Estimated by a model fitted to DFT

| Formula | Functional | Work of interfacial separation [J/m2] |
|---|---|---|
| Cu2CdSnS4(001) [I-42m]/LaCuOS(001) [P4/nmm] interface | estimated r²SCAN+rVV10 | 0.97 |
| P42/mnm RuO2(110) on R-3c Ni3C(10-14) | estimated r²SCAN+rVV10 | 2.61 |